Estimated by a model fitted to DFT

Crystal; Functional; Remark; Result
LaCu2(0001) [P6/mmm] grown on SrMg(110) [Pm-3m]; surrogate r2SCAN+rVV10; -; work per unit area to separate the interface into two free surfaces 2 J/m²
Cu3Au(111) on BaF2(110) (fluorite structure); surrogate r2SCAN+rVV10; this method failed a lab check: a work of adhesion's change between two substrates; reversible work per unit area to separate the interface into two free surfaces 0.4 J/m²